Estimated by a model fitted to DFT

Crystal; Symmetry; Case; Functional; Migration barrier [eV]
silicon carbide; No. 216; interstitial P (P_i) diffusion, 3C, 2+ charge state; ML-predicted DFT-HSE06; 2.17